Machine-learning estimates for known or invented materials.

crystal; symmetry; method; maximum plasma frequency [eV]
LaYAu2Ga4; Amm2; ML-r²SCAN; 3.8
LiLa2CrO6; P21/c; ML-r²SCAN; 0.5
Sc9ZnRh6; Cmcm; ML-r²SCAN; 3.2
BaCaAl; C2/m; ML-r2SCAN+rVV10; 2.8
Pd3CuAg; P-1; ML-r²SCAN; 4.4
Fe7Co2NiAs42Au7; C2/m; ML-r2SCAN+rVV10; 1.9
ZnFe3SiNi5Rh; I-4m2; ML-r²SCAN; 5.5
Nb3SbSe2; C2/c; ML-r²SCAN; 2.6
CaMg2Au4Zn; R-3m; ML-r²SCAN; 6.4
Sr3Pd3Ru; C2/m; ML-r²SCAN; 2.8
Ba3Sc3Al2Ga2Ge18; P4mm; ML-r²SCAN; 3.8
LaMg11Pt; C2/m; ML-r²SCAN; 4.4
Y3Pd2Zn9; Immm; ML-r²SCAN; 4.5
Mg4Ag3Bi; R-3m; ML-r²SCAN; 6.0
TaZn2; P63/mmc; ML-r²SCAN; 3.0
PtTa2Fe9; R-3m; ML-r²SCAN; 2.9
Pd2Si3Ga2; C2/m; ML-r²SCAN; 5.9
ZrAl6Co2AgRh; Imm2; ML-r²SCAN; 3.7
Ti2W2Ni; I4/mmm; ML-r²SCAN; 4.7
Mg3Sc3V2Ge3As5; Ibam; ML-r²SCAN; 2.1
Ba2Zn3Ga5; Cmc21; ML-r²SCAN; 4.1
Co5Pt6; Immm; ML-r²SCAN; 5.4
NiLa2; P-3m1; ML-r²SCAN; 3.8
La6Ba7; R-3m; ML-r²SCAN; 1.6
Ca4Pt2Au5; P2/m; ML-r²SCAN; 4.7
ZnInNi4Ag2; Pmmm; ML-r²SCAN; 5.5
Ga6Bi2Au8SeS3; R3m; ML-r²SCAN; 3.6
BaCaAl2Zn2P2; Cmmm; ML-r²SCAN; 4.0
SrZn2In; Pmma; ML-r²SCAN; 5.8
Zr3NiPd2ZnGa2; Amm2; ML-r²SCAN; 4.9
Zr7Nb3Sb2Pb2C4; I4mm; ML-r²SCAN; 3.5
HfV3InRu2; Amm2; ML-r²SCAN; 2.4